OsO2 on Ge(001) | ML-r2SCAN | interface energy per unit area -1.06 J/m²